RbTlNiCl2F2 (space group P21) was studied in ML-HSE06 hybrid DFT, where its high-frequency dielectric constant equals 2.97. A (20-21)-oriented surface of NaZn4SbO7 (space group P63/mmc) (from the bulk band edges) was studied in ML-HSE06 hybrid DFT, where its IP equals 6.92 eV. Within ML-DD-RSH-CAM, La_Sr in Sr2MgAs2 (space group Cmc21) (remark: further charges may be stable) is found to have a (0/+) thermodynamic transition level above the valence band edge of 2.01 eV. A (021)-oriented surface of Zn3WO6 (space group P1) was studied in ML-r²SCAN+rVV10, where its IP equals 6.94 eV. Within ML-r²SCAN+rVV10, the (001) surface of PbGa3Te4 (space group C2/m) is found to have an IP of 4.71 eV. amorphous B88H12 at 1.748 g/cm³ was studied in ML-r²SCAN+rVV10 (remark: a learned potential made the glass), where its formation energy equals 0.22 eV atom⁻¹. Within ML-r²SCAN+rVV10, the Sr-terminated SrHfO3(010)/CuPd(110) interface (remark: this method failed a lab check) is found to have a separation work of 1.11 J m⁻². 1L-HfSe2 contacted by Pt(110) was studied in ML-r²SCAN+rVV10 with HSE06 band edges (remark: this method failed a lab check), where its Ec − EF at the interface equals 0.45 eV.